Formula & Space group & Theory & Remark & Result \\
\hline
Sr₂CuAu₄Ga₃ & P4̄m2, tetragonal & ML-r2SCAN & - & hyperbolic window width 0.000 eV \\
Ta₃Au₄In & C2/m, monoclinic & ML-r2SCAN & - & daylight transmittance of a 10 nm film 22.3 % \\
La₃ScO₆ & P1̄, triclinic & ML-r2SCAN + SOC & - & conduction-band spin-splitting coefficient α 0.0000 eV Å \\
La₂Pt₃Sc & P3m1, trigonal & ML-r2SCAN & - & B/G ratio 3.51 \\
Rb2SiO3 & P63/m & ML-r2SCAN+rVV10 shifted to the HSE06 gap & - & absorption threshold for vertical transitions at α = 10 μm⁻¹ 7.37 eV \\
ScAl₃V₂Zn₃Fe₄ & P3̄m1, trigonal & ML-r2SCAN & - & plasmonic figure of merit −ε′/ε″ at 633 nm 0.03 \\
KSmCoWO₆ & P2₁, monoclinic & ML-r2SCAN+U & 4f levels left out & estimated E_g^dir 2.95 eV \\
NiSc₂MoO₆ & P1, triclinic & ML-r2SCAN+U & - & magnon bandwidth W 22.9 meV \\
Pt₆Zn₅Ga & Immm, orthorhombic & ML-r2SCAN & - & hyperbolic window width 0.000 eV \\
SrCdCuSb₂ & P4mm, tetragonal & ML-r2SCAN+rVV10 & - & bulk resistivity × electron mean free path 26.5 ×10⁻¹⁶ Ω m² \\
K₄Rb₆Mo₁₀O₃₅ & Aem2, orthorhombic & ML-r2SCAN+rVV10 & - & energy separation between the two highest valence bands 0.000 eV \\
Ti₇AlPt₆W₃ & Pmc2₁, orthorhombic & ML-r2SCAN & - & optical absorption per unit volume of a small spherical particle in water between 700 and 1350 nm 3.38 μm²/μm³ \\